Estimated by a model fitted to DFT

1. Nb$_2$C(100) [Pnma]/Ba$_2$HfS$_4$(001) [I4/mmm] junction: ML-predicted r2SCAN+rVV10 (remark: this method failed a lab check: work of separation) work of separation 1.95 J m⁻²